Rough figures, taken from calculations and perturbed at random

- monoclinic hafnia (space group P21/c), La_Hf-S_O associate: approximate hybrid DFT (HSE06) (remark: La_Hf–S_O(+5) may not be converged; the host may rearrange around La_Hf–S_O(+5); the host may rearrange around S_O(+6); S_O(+6) may not be converged; a level of La_Hf–S_O may be missing) binding energy (positive if they attract) (La_Hf(-1) + S_O(+6) → La_Hf–S_O(+5)) 2.03 eV